# A fitted model's guesses for possibly hypothetical materials (not calculations)

formula  theory  remark  energy of formation [eV/atom]
amorphous Co64Nb16Ta14Fe6  ML-DFT (r2SCAN)  a learned potential made the glass  0.06
glassy Te0.7Al0.16Ga0.14O1.85  ML-r2SCAN+rVV10  a learned potential made the glass  -1.49
glassy Ge0.86Lu0.14O1.93  ML-r2SCAN+rVV10  a learned potential made the glass  -1.96
glassy Ge0.33S0.29Se0.27As0.11  ML-r2SCAN+rVV10  a learned potential made the glass  -0.17